{"formula": "In(001) on Cu2HgGeS4(001)", "xc": "ML-r²SCAN+rVV10", "remark": "this method failed a lab check", "work of interfacial separation [J m⁻²]": 0.74}
{"formula": "Ge-Se-Te-S glass (16 at.% Se, 14 at.% Te and 8 at.% S, balance Ge)", "xc": "ML-r²SCAN+rVV10", "remark": "a learned potential made the glass", "E-modulus [GPa]": 42.5}